This document contains no calculations or measurements, only machine-learned estimates of what each named method would give. Some random noise has been added.

The ML-DFT-r2SCAN number for the relaxed interfacial work of separation of the Sn (100)/VN (001) interface with 8.0e14 F atoms per square centimetre (remark: not checked against measurements) is 0.6 J m⁻².
Using ML-DFT-HSE06, we find that the binding energy (positive if they attract) (between neutral defects) for the W<sub>Ge</sub>–As<sub>O</sub> pair in rutile GeO<sub>2</sub> is 0.4 eV.
If ML-DFT-r2SCAN is used for Au on Ge (111) with substitutional In at the interface (remark: an idealized interface), the resulting segregation energy (negative when the best interface site is more stable than a site inside the semiconductor) is -0.47 eV.
As for the Rh (111)/baddeleyite-type HfO2 (001) junction incorporating S at a dose of 6.3e14 cm^-2 (remark: this method failed a lab check: a work of adhesion's change between two substrates), the interfacial work of separation with ML-r2SCAN+rVV10 comes out at 0.58 J m⁻².
The ML-DFT-HSE06 functional places the complex binding energy (neutral pair from neutral constituents, positive if bound) for a pair made of a Zn interstitial and a substitutional Cl atom (Znᵢ–Cl_Si) in diamond cubic Si at 2.7 eV.
Using ML-DFT-HSE06, we find that the binding energy (positive if they attract) (between neutral defects) for a pair made of a Pd atom occupying an Al lattice site and a vanadium atom occupying a La lattice site in rhombohedral perovskite lanthanum aluminate is 1.6 eV.
With ML-DFT-r2SCAN, the interfacial work of separation (both surfaces relaxed, impurity retained by the one that binds it more strongly) for Tl (0001) in contact with Zr-ended Zr2SnC (0001) across an interface containing Cl at 0.57 monolayer coverage (remark: not checked against measurements) is 0.4 J m⁻².
For reference, the ML-DFT-r2SCAN interfacial work of separation (both surfaces relaxed, impurity retained by the one that binds it more strongly) for a film of Cu (111) on MoB2 (10-14) with 7.1 atoms/nm² of Ti at the interface (remark: not checked against measurements) is 2.7 J m⁻².
As for vanadium at an interstitial site at the Si (100) face beneath a layer of HfSn (remark: an idealized interface), the dopant segregation energy (positive if the dopant prefers the semiconductor interior to every interface site) with ML-DFT-r2SCAN comes out at -2.6 eV.
Within the ML-DFT-r2SCAN approximation, the minimum segregation energy (interface minus semiconductor interior, at the most favourable site) for substitutional Ga at the Ge (110) face beneath a layer of Nb3Ge (remark: an idealized interface) takes the value -0.4 eV.
Question: For an interface between V (bcc) and SiGe (100) containing a single Sn atom replacing Si (remark: an idealized interface), what is the energy of segregation (dopant at the optimal interface site minus dopant in the semiconductor) in ML-DFT-r2SCAN? Answer: -0.3 eV.
Estimated relaxed separation energy per unit area for Cu (001) bonded to SnO (001) with an amount of Al equivalent to 1/4 ML in between (remark: this method failed a lab check: a work of adhesion's change between two substrates) (ML-r2SCAN+rVV10): 1.0 J m⁻².
Density functional theory with ML-DFT-HSE06 puts the binding energy Eb for neutral pair from neutral constituents (positive if bound) for Bi on Zr's site next to interstitial F in ZrSiO4 (I41/amd) at 4.5 eV.
This section concerns the bismuth-bromine pair (Bi_{Si}–Br_{Si}) in zinc-blende SiGe (F4̄3m, No. 216, an ordered alloy), whose binding energy (positive if they attract) (between neutral defects) in ML-DFT-HSE06 is about 0.6 eV.
